Rough figures, taken from calculations and perturbed at random

Crystal & Symmetry & System & Functional & Remark & Kinetic barrier to long-range diffusion (within the (0 0 1) plane) [eV] \\
\hline
SiC & P63mc & mobile interstitial Mo in charge state 0, 4H & approximate r2SCAN & The lowest form's or the saddle's largest moves, in the smaller cell and then in HSE06, add up to over 0.8 Å, so HSE06's value is less sure; If the spin changes on the way, to 2 unpaired electrons, the barrier in r2SCAN could be as low as 3.34 eV & 3.45 \\